Update: Ca1.008Mg0.7872Cd0.1968Fe0.005Mn0.003C2O6 ML-estimated thermal conductivity is 3.59 W/(m K). Cd5In4As6 exhibits an ML-estimated thermal conductivity of 0.0224 W/(cm K).